Surrogate-model predictions

compound; theory; remark; work of separation [J/m²]
SrZn2As2 (10-11) on AlAs (110); ML-predicted r²SCAN+rVV10; -; 0.52
CoGa (110) on GaSb (100); ML-predicted r²SCAN+rVV10; this method failed a lab check: work of separation; 1.58
NdPt2 (110) on Ga2Se3 (010); ML-predicted r²SCAN+rVV10; this method failed a lab check: work of separation; 1.77
TiSb2 (110) on Si2CN4 (100); ML-predicted r²SCAN+rVV10; this method failed a lab check: work of separation; 1.05
R-3c LaCuO3(11-20) on R-3c Cr2O3(01-12); ML-predicted r²SCAN+rVV10; this method failed a lab check: work of separation; 1.32
Pt (110) on tetragonal ZrO2 (001); ML-predicted r²SCAN+rVV10; this method failed a lab check: work of separation; 1.54
Ni(001) on Sc2Si2O7(110) (thortveitite structure); ML-predicted r²SCAN+rVV10; this method failed a lab check: a work of adhesion's change between two substrates; 1.21
tetragonal MoO2 (100) on SrHg (100); ML-predicted r²SCAN+rVV10; -; 2.34
HfTe3 (001) on Li2S (111); ML-predicted r²SCAN+rVV10; this method failed a lab check: work of separation; 0.33
TiRe (110) on SnNb2O6 (100); ML-predicted r²SCAN+rVV10; this method failed a lab check: work of separation; 1.47
Ti3Al (0001) on PrMg (110); ML-predicted r²SCAN+rVV10; -; 2.44
Al (111) on RbTbSe2 (10-14); ML-predicted r²SCAN+rVV10; this method failed a lab check: work of separation; 0.53
Nb2Se (001) on RbPrSe2 (10-11); ML-predicted r²SCAN+rVV10; this method failed a lab check: work of separation; 0.46
LaRhO3 (001) on Ba3Nb2O8 (01-12); ML-predicted r²SCAN+rVV10; -; 1.36
PdTe2 (0001) on BaCu2Se2 (101); ML-predicted r²SCAN+rVV10; this method failed a lab check: work of separation; 0.72
Hf (0001) on VB2 (10-11); ML-predicted r²SCAN+rVV10; -; 4.96
Bi (0001) on YP (100); ML-predicted r²SCAN+rVV10; -; 0.59
HoRh (111) on RbLuS2 (0001); ML-predicted r²SCAN+rVV10; this method failed a lab check: work of separation; 0.43
Pt (100) on RuB2 (001); ML-predicted r²SCAN+rVV10; -; 4.93
HfB12 (100) on KI (100); ML-predicted r²SCAN+rVV10; this method failed a lab check: work of separation; 0.54
CdSnAs2 (110) on GaSb (110); ML-predicted r²SCAN+rVV10; -; 1.38
P-6m2 LiPd(0001) on P63/mmc Ti(0001); ML-predicted r²SCAN+rVV10; -; 4.61
Ra (100) on LaNi2 (100); ML-predicted r²SCAN+rVV10; -; 1.38
ThOTe (001) on ZnAl2O4 (100); ML-predicted r²SCAN+rVV10; -; 1.3